Ti2Pd contact to BP(110)
functional: ML-r2SCAN
interface energy per unit area: 0.55 J/m^2

LaZn5 contact to Si(111), with segregated Te
functional: ML-r2SCAN
interface energy per unit area: 0.52 J/m^2